Approximate values: calculated results with some random noise added.

Using approximate r2SCAN+rVV10, we find that the interfacial work of separation for Mn$_{2}$Au(001) grown on WO$_{3}$(001) (remark: this method failed a lab check: work of separation) is 1.84 J m⁻².
For HfTe$_{2}$(0001) grown on Fe$_{3}$Al$_{2}$Si$_{3}$(001) (remark: this method failed a lab check: work of separation), we find the approximate r2SCAN+rVV10 interfacial work of separation to be 0.8 J m⁻².
Approximate r2SCAN+rVV10 puts the interfacial work of separation for R-3m AgScO2(0001) on P63mc ZnO(0001)A at 1.50 J m⁻².
Here the interfacial work of separation for PrMg$_{2}$(110) grown on Cu$_{2}$SiS$_{3}$(010) (remark: this method failed a lab check: work of separation) is given by approximate r2SCAN+rVV10 as about 1.83 J m⁻².
Estimated interfacial work of separation for Ni$_{3}$Si(111) grown on K(111) (approximate r2SCAN+rVV10): about 1.16 J m⁻².
Our approximate r2SCAN+rVV10 estimate of the interfacial work of separation for Ir(100) grown on TiO$_{2}$(112) [I4$_{1}$/amd] (remark: this method failed a lab check: work of separation) is 1.51 J m⁻².
According to approximate r2SCAN+rVV10, the interfacial work of separation for AlF$_{3}$(11$\bar{2}$0) grown on Ba$_{3}$As$_{14}$(010) equals about 0.8 J m⁻².
Approximate r2SCAN+rVV10 | Pm-3m TiTc(100) on Pm-3m Mg3NF3(100) (remark: this method failed a lab check: work of separation) | interfacial work of separation | about 2.3 J m⁻²
Checked the approximate r2SCAN+rVV10 interfacial work of separation for P63/mmc Hf(10-11) on Pca21 HfO2(110) (remark: this method failed a lab check: work of separation) and got about 2.6 J m⁻².
[approximate r2SCAN+rVV10] The interfacial work of separation for Cr$_{2}$AlC(0001) grown on Pd$_{2}$Si(11$\bar{2}$1) is about 3.7 J m⁻².
Estimated interfacial work of separation for R-3m LiPb(11-20) on R-3c Zr3O(10-11) (approximate r2SCAN+rVV10): about 1.72 J m⁻².
If approximate r2SCAN+rVV10 is used for Ba$_{2}$ZnO$_{3}$(001) grown on NiO(100), the resulting interfacial work of separation is about 1.01 J m⁻².
